Compound; Space group; Case; Functional; Result
P2/c InNbO4(11-1) on I-42m Cu2CdSnTe4(101); -; -; ML-r²SCAN+rVV10 with HSE06 band edges; valence-band offset (InNbO4 minus Cu2CdSnTe4) -3.24 eV
Zr4As3; I-43d; (411) surface; ML-r2SCAN meta-GGA; surface energy σ 1.44 J/m²